Estimated by a model fitted to DFT

compound	functional	remark	work of separation [J/m²]
I-42d CaGeN2(110) on C2/m Gd3BiO3(001)	ML-r2SCAN+rVV10	-	1.4
Pnma SrTa2O6(100) on Pnma YScO3(100)	ML-r2SCAN+rVV10	-	2.9
P-3m1 Co2AlSi2(11-20) on Im-3m Ta(110)	ML-r2SCAN+rVV10	-	4.8
V(110) on Nb-ended Nb2AlC(0001) (211 MAX structure)	ML-r2SCAN+rVV10	this method has passed no lab check, and failed one on pairs that react	5.3
NiSi(001) [Pnma] on top of Co(10-11) [P6<sub>3</sub>/mmc]	ML-r2SCAN+rVV10	-	3.8
NbTe<sub>2</sub>(10-1) [C2/m] on top of SrSn(010) [Cmcm]	ML-r2SCAN+rVV10	-	0.7
Pm-3m TiRu(111) on Fd-3m C(111)	ML-r2SCAN+rVV10	this method failed a lab check: work of separation	6.2
Bi<sub>2</sub>Al<sub>4</sub>O<sub>9</sub>(001) [Pbam] on top of Li<sub>3</sub>P(0001) [P6<sub>3</sub>/mmc]	ML-r2SCAN+rVV10	-	1
NaHoS<sub>2</sub>(0001) [R-3m] on top of GeSe(100) [Pnma]	ML-r2SCAN+rVV10	-	0.3
Co(0001) on YTaO4(−111) (M′-fergusonite structure)	ML-r2SCAN+rVV10	this method failed a lab check: a work of adhesion's change between two substrates	1.2
TiSe(10-10) [P6<sub>3</sub>/mmc] on top of Bi<sub>2</sub>Ru<sub>2</sub>O<sub>7</sub>(100) [Fd-3m]	ML-r2SCAN+rVV10	-	0.8
TaP(103) [I4<sub>1</sub>md] on top of MgGeO<sub>3</sub>(110) [C2/c]	ML-r2SCAN+rVV10	this method failed a lab check: work of separation	0.6